{"compound": "amorphous indium zinc tin oxide (Zn/(In+Zn+Sn) = 0.37, Sn/(In+Zn+Sn) = 0.08)", "method": "ML-r²SCAN+rVV10", "remark": "a learned potential made the glass", "formation energy E_f [eV atom⁻¹]": -1.70}
{"compound": "amorphous Ge19O53Te28", "method": "ML-r²SCAN+rVV10", "remark": "a learned potential made the glass", "formation energy E_f [eV atom⁻¹]": -1.02}